Approximate values from a learned model for real and hypothetical materials (not simulated directly):

compound; theory; remark; VBM of the film relative to the substrate [eV]
rhombohedral KPrO2(0001)/orthorhombic InGaN2(100) [wurtzite (11-20)] interface; ML-r2SCAN+rVV10 with HSE06 band edges; 4f levels left out; 0.89
tetragonal TmOI(001)/trigonal CaCd2As2(0001) interface; ML-r2SCAN+rVV10 with HSE06 band edges; 4f levels left out; -2.97
orthorhombic TlI(010)/hexagonal WSe2(0001) interface; ML-r2SCAN+rVV10 with HSE06 band edges; -; -0.16
tetragonal Sr4As2O(001)/cubic InAs(110) interface; ML-r2SCAN+rVV10 with HSE06 band edges; -; -0.06
rhombohedral CdCN2(11-20)/tetragonal BaMoO4(001) interface, lattice match 2; ML-r2SCAN+rVV10 with HSE06 band edges; -; 2.68
zinc-blende AlSb(111)B/hexagonal MoTe2(0001) interface; ML-r2SCAN+rVV10 with HSE06 band edges; -; 0.65
Pnma SrHfO3(001) on R-3m RbYS2(10-14); ML-r2SCAN+rVV10 with HSE06 band edges; -; -1.75
trigonal MgCl2(0001)/cubic CaS(100) interface; ML-r2SCAN+rVV10 with HSE06 band edges; -; -3.82
tetragonal InGaAs2(100) [zincblende (110)]/δ-UO3(100) interface; ML-r2SCAN+rVV10 with HSE06 band edges; -; 1.89
P41212 SiO2(101) on P3221 SiO2(01-11), fit 2; ML-r2SCAN+rVV10 with HSE06 band edges; -; 0.10
scheelite-type ZrGeO4(001)/monoclinic YTaO4(001) interface; ML-r2SCAN+rVV10 with HSE06 band edges; -; -0.35
cubic KCl(110)/chalcopyrite AgGaTe2(101) interface; ML-r2SCAN+rVV10 with HSE06 band edges; -; -3.15